BaAu3GaS4 [Pnna], Ga vacancy, in the growth that favours it most / ML-r²SCAN+rVV10 with HSE06 band edges (remark: further charges may be stable) / formation energy with the Fermi level at midgap 1.6 eV
BiAsO4 [P21/c], Te on Bi's site, in the growth that favours it most / ML-r²SCAN with HSE06 band edges (remark: further charges may be stable) / formation energy with the Fermi level at midgap 1.0 eV
HgNb2O6 [C2/m], interstitial Nb, in the growth that favours it most / ML-r²SCAN with HSE06 band edges (remark: further charges may be stable) / formation energy with the Fermi level at midgap 2.1 eV
Bi2O2Te (bismuth oxytelluride) [I4/mmm, #139], interstitial H / an ML model of the study of a defect (r²SCAN, against HSE06's band edges) (remark: further charges may be stable) / formation energy of the defect with the Fermi level at mid-gap, under growth conditions that favour it 1.2 eV
LaMoBO6 [P21/c], La vacancy, in the growth that favours it most / ML-r²SCAN with HSE06 band edges (remark: further charges may be stable) / formation energy with the Fermi level at midgap 3.9 eV
K3VO3S [P21/m], Ba on K's site, in the growth that favours it most / ML-r²SCAN with HSE06 band edges (remark: further charges may be stable) / formation energy with the Fermi level at midgap -0.3 eV
Co2P2O7 [P4/mbm], Co on P's site, in the growth that favours it most / ML-r²SCAN with HSE06 band edges (remark: further charges may be stable) / formation energy with the Fermi level at midgap 2.0 eV
Nb2O5 (niobia) [C2/m, #12], interstitial Li / an ML model of the study of a defect (r²SCAN, against HSE06's band edges) (remark: further charges may be stable) / formation energy of the defect with the Fermi level at mid-gap, under growth conditions that favour it -1.0 eV
NpZnGaCu2F12 [Cm, #8], vanadium substituting for Zn, at the defect's most favorable μ limit / ML-r²SCAN with HSE06 band edges (remark: further charges may be stable) / formation energy with the Fermi level at midgap 0.7 eV
MgZnTeSe [R3m, #160], F substituting for Se, at the defect's most favorable μ limit / ML-r²SCAN+rVV10 with HSE06 band edges (remark: further charges may be stable) / formation energy with the Fermi level at midgap 1.7 eV
Tl2UBr6 [P-1, #2], interstitial Fe / an ML model of the study of a defect (r²SCAN+rVV10, against HSE06's band edges) (remark: further charges may be stable) / formation energy of the defect with the Fermi level at mid-gap, under growth conditions that favour it 1.3 eV
HgBeTeS [P-62m, #189], interstitial B / an ML model of the study of a defect (r²SCAN+rVV10, against HSE06's band edges) (remark: further charges may be stable) / formation energy of the defect with the Fermi level at mid-gap, under growth conditions that favour it 3.0 eV
BeB2O4 [Cmc21], B on Be's site, in the growth that favours it most / ML-r²SCAN with HSE06 band edges (remark: further charges may be stable) / formation energy with the Fermi level at midgap 1.6 eV
CdBeS2 [I-42d], Li on Be's site / an ML model of the study of a defect (r²SCAN+rVV10, against HSE06's band edges, with one trapped carrier's self-interaction removed) (remark: further charges may be stable) / formation energy of the defect with the Fermi level at mid-gap, under growth conditions that favour it 0.1 eV
Li2BaMgTe3 [C2/m, #12], As substituting for Te / an ML model of the study of a defect (r²SCAN, against HSE06's band edges) (remark: further charges may be stable) / formation energy of the defect with the Fermi level at mid-gap, under growth conditions that favour it 0.8 eV
Bi2Mo3O12 [P21/c], Co on Bi's site / an ML model of the study of a defect (r²SCAN, against HSE06's band edges) (remark: further charges may be stable) / formation energy of the defect with the Fermi level at mid-gap, under growth conditions that favour it 1.7 eV
Si9Ge2C7 [P21/c], Al on Ge's site, in the growth that favours it most / ML-r²SCAN with HSE06 band edges (remark: further charges may be stable) / formation energy with the Fermi level at midgap 0.7 eV
tetragonal indium sulphide, As substituting for S, at the defect's most favorable μ limit / ML-r²SCAN with HSE06 band edges (remark: further charges may be stable) / formation energy with the Fermi level at midgap 1.1 eV
Y4Sc4O11 [P1, #1], Ga substituting for Sc / an ML model of the study of a defect (r²SCAN, against HSE06's band edges) (remark: further charges may be stable) / formation energy of the defect with the Fermi level at mid-gap, under growth conditions that favour it 0.6 eV
ordered In0.5Al0.5P [I-42d, #122], P-on-In antisite defect, at the defect's most favorable μ limit / ML-r²SCAN with HSE06 band edges (remark: further charges may be stable) / formation energy with the Fermi level at midgap 1.9 eV
CdZnTe2 [Pmn21], Cd vacancy, in the growth that favours it most / ML-r²SCAN+rVV10 with HSE06 band edges (remark: further charges may be stable) / formation energy with the Fermi level at midgap 0.6 eV
AgBiO2 [C2/c, #15], S substituting for Bi / an ML model of the study of a defect (r²SCAN+rVV10, against HSE06's band edges, with one trapped carrier's self-interaction removed) (remark: further charges may be stable) / formation energy of the defect with the Fermi level at mid-gap, under growth conditions that favour it 1.7 eV
ScAl3O6 [R3], interstitial H / an ML model of the study of a defect (r²SCAN, against HSE06's band edges) (remark: further charges may be stable) / formation energy of the defect with the Fermi level at mid-gap, under growth conditions that favour it 1.7 eV
PbO (plumbous oxide) [Pbcm, #57], La substituting for Pb, at the defect's most favorable μ limit / ML-r²SCAN+rVV10 with HSE06 band edges (remark: further charges may be stable) / formation energy with the Fermi level at midgap 0.6 eV
CdAlSbS [R3m, #160], O substituting for Sb, at the defect's most favorable μ limit / ML-r²SCAN+rVV10 with HSE06 band edges (remark: further charges may be stable) / formation energy with the Fermi level at midgap 2.7 eV
LuMg2Al3O8 [P2_1/m, #11], Mg vacancy defect, at the defect's most favorable μ limit / ML-r²SCAN with HSE06 band edges (remark: further charges may be stable) / formation energy with the Fermi level at midgap 0.2 eV
Sr7Zr(BO3)6 [R-3, #148], Cr substituting for Zr, at the defect's most favorable μ limit / ML-r²SCAN with HSE06 band edges (remark: further charges may be stable) / formation energy with the Fermi level at midgap -0.3 eV
NaAl3As2Se2 [P-4m2], C on As's site, in the growth that favours it most / ML-r²SCAN with HSE06 band edges (remark: further charges may be stable) / formation energy with the Fermi level at midgap 1.2 eV
Sr3ZrO5 [C2], N on O's site, in the growth that favours it most / ML-r²SCAN with HSE06 band edges (remark: further charges may be stable) / formation energy with the Fermi level at midgap 1.3 eV
CuScO3 [P-1], interstitial H / an ML model of the study of a defect (r²SCAN, against HSE06's band edges) (remark: further charges may be stable) / formation energy of the defect with the Fermi level at mid-gap, under growth conditions that favour it 0.2 eV
ZrNO4 [P-1, #2], Cr substituting for Zr / an ML model of the study of a defect (r²SCAN, against HSE06's band edges) (remark: further charges may be stable) / formation energy of the defect with the Fermi level at mid-gap, under growth conditions that favour it 1.4 eV